Output of a DFT surrogate for known or invented materials (not calculations).

ML-GW (G0W0 from r2SCAN) run on MoAu2O6 (space group #64) finished: estimated least direct gap = 1.93 eV